Surrogate-model predictions for real and hypothetical materials:

ML-r2SCAN run on orthorhombic Nb₁₂Sn₃Al [Pmmm] finished: ΔEf = -0.21 eV atom⁻¹
ML-r2SCAN run on ScInNi4B6Ru2 [R-3m] finished: ΔEf = -0.37 eV atom⁻¹